Approximate values from a learned model for known or invented materials (not calculations):

Mg3HgSe4 in P-43m by ML-r²SCAN+rVV10 and r²SCAN => largest thickness coupling k2 1.53 %
monoclinic Ge2 Na3 P3 Sn1 in No. 14 by ML-r²SCAN+rVV10 => highest longitudinal phonon frequency at gamma 383 cm-1